Estimates, from a fitted model

For each compound: ML-estimated Debye temperature Θ_D [K]; ML-estimated average volume per atom [Å³]
Fe0.43CuGa2.57 = 349 14.7
Nb<sub>0.16</sub>Mo<sub>0.84</sub>B<sub>2</sub> = 775 8.7
HfNbP = 385 16.7
V<sub>4</sub>Er<sub>2</sub>Ba<sub>5</sub>Si<sub>7</sub> = 261 24
Nb<sub>2</sub>Te<sub>3</sub> = 195 25
Mn0.36TePb0.64 = 161 31
ZrNi<sub>1.95</sub>Pd<sub>0.05</sub>Sb (Fm-3m) = 288 15.6
PtEr<sub>4</sub>Si = 223 24
Os<sub>2</sub>Ni<sub>2</sub>O<sub>7</sub> (Fd-3m) = 474 10.3
TlGdBaTe<sub>3</sub> = 148 36
NiPTe<sub>3</sub> = 164 26
CdEu<sub>3</sub>Pr<sub>6</sub>S<sub>13</sub> = 262 24
CoSiCl<sub>4</sub> = 199 24
Cr2Te5Se13 = 172 26
Pt<sub>12</sub>Ni<sub>4</sub>Sr = 277 15.5
PdSTe = 216 21
Tl<sub>3</sub>InLa<sub>5</sub> = 156 31
TaFSi = 389 14.0
RhOs<sub>2</sub> = 458 13.9
Pd<sub>2</sub>Hf<sub>4</sub>O = 184 16.8
AgMn<sub>3</sub>Ge = 319 15.2
BaSr<sub>5</sub>S<sub>6</sub> = 303 28
Ir<sub>2</sub>NbC<sub>2</sub> = 336 11.7
Mo<sub>5</sub>Sn<sub>1.16</sub>P<sub>1.84</sub> = 370 15.4
MoB<sub>1.98</sub>Si<sub>0.02</sub> = 761 8.6
Lu0.96Gd0.04N = 466 13.6
Na0.5Sr0.5Cu3Ru4O12 = 518 10.3
terbium platinum germanide (TbPt2Ge2) = 198 18.1
V<sub>0.07</sub>Nb<sub>0.93</sub> = 268 17.8
Cu2Si3 = 460 14.7
La<sub>3</sub>Sb<sub>4</sub>Pd<sub>3</sub> = 239 25
Sm<sub>3</sub>Ge<sub>4</sub>Te<sub>3</sub> = 256 25